Estimates for ideal, clean interfaces

Formula, Functional, Remark, Work of separation [J/m²]
C-terminated WC(0001) (tungsten carbide structure)–Tl(0001) interface, surrogate r2SCAN+rVV10, "this method has passed no lab check, and failed one on pairs that react", 2
LiZnN(110) covered by W2C(010), surrogate r2SCAN+rVV10, this method failed a lab check: work of separation, 3.1
TiGe2(010) covered by CaTi2O4(001), surrogate r2SCAN+rVV10, -, 1.4
ZnTe(110) covered by YB2(10-11), surrogate r2SCAN+rVV10, this method failed a lab check: work of separation, 1.3
BaAl2O4(0001) covered by Ta5N6(0001), surrogate r2SCAN+rVV10, this method failed a lab check: work of separation, 4
LaPt2(110) covered by InTe(110), surrogate r2SCAN+rVV10, -, 2
P4/mbm Nb3Si2(110) on Fm-3m CaF2(111), surrogate r2SCAN+rVV10, this method failed a lab check: work of separation, 0.8
Al(001) on V-ended V3Si(111) (A15 structure), surrogate r2SCAN+rVV10, "this method has passed no lab check, and failed one on pairs that react", 3.6
HfSi(111) (FeB structure)–Re(0001) interface, surrogate r2SCAN+rVV10, "this method has passed no lab check, and failed one on pairs that react", 3.9
Ca-terminated CaTiO3(010) (orthorhombic perovskite structure)–Ce(111) interface, surrogate r2SCAN+rVV10, this method failed a lab check: a work of adhesion's change between two substrates, 1.6
Fm-3m Cu(111) on I4/mmm Ca2ZnN2(001), surrogate r2SCAN+rVV10, this method failed a lab check: work of separation, 1.2
Sb(0001) covered by Nb3Sn(111), surrogate r2SCAN+rVV10, -, 2.2
LaNbO4(010) covered by Nb3B4(001), surrogate r2SCAN+rVV10, this method failed a lab check: work of separation, 1.6
RbLuSe2(10-14) covered by Nb(111), surrogate r2SCAN+rVV10, this method failed a lab check: work of separation, 1.2
NbAs(101) covered by IrGe4(10-10), surrogate r2SCAN+rVV10, -, 2.3
Al2O3(11−20) (corundum structure)–Ca(001) interface, surrogate r2SCAN+rVV10, this method failed a lab check: a work of adhesion's change between two substrates, 1.5
BaNiO3(10-10) covered by Nb2O5(100), surrogate r2SCAN+rVV10, -, 0.9
TiAl(001) covered by Zr2Ni(110), surrogate r2SCAN+rVV10, -, 3.7
YbPd(110) covered by ScAl3(110), surrogate r2SCAN+rVV10, -, 2.4
cubic C(100) covered by hexagonal ZnS(0001)A, surrogate r2SCAN+rVV10, -, 2.6
P42/nmc ZrO2(001) on Fdd2 Ag2O3(010), surrogate r2SCAN+rVV10, -, 2
AuI(001) covered by Rb2O(111), surrogate r2SCAN+rVV10, -, 0.4
HoTe(100) covered by NbPd3(001), surrogate r2SCAN+rVV10, -, 2.5
Fm-3m Rh2P(100) on R-3m LiPb(10-11), surrogate r2SCAN+rVV10, -, 2.7
SrSnO3(010) covered by Gd3BiO3(100), surrogate r2SCAN+rVV10, -, 2
In(001) covered by V3Ge(100), surrogate r2SCAN+rVV10, -, 2.4
Fd-3m Pd13Te3(111) on Fm-3m Na2Te(111), surrogate r2SCAN+rVV10, this method failed a lab check: work of separation, 1.1
Bi3Se4(0001) covered by Pd3Sn(111), surrogate r2SCAN+rVV10, -, 1.1
P4/mcc NbTe4(111) on I4/mcm Ir3Si(101), surrogate r2SCAN+rVV10, -, 2.2
TiO2(001) (anatase structure)–Ti(0001) interface, surrogate r2SCAN+rVV10, this method failed a lab check: a work of adhesion's change between two substrates, 3.3
MnPt(110) covered by MoSi2(001), surrogate r2SCAN+rVV10, -, 3.5
Li(110) on TiAl-ended Ti3AlN(111) (antiperovskite structure), surrogate r2SCAN+rVV10, "this method has passed no lab check, and failed one on pairs that react", 1.9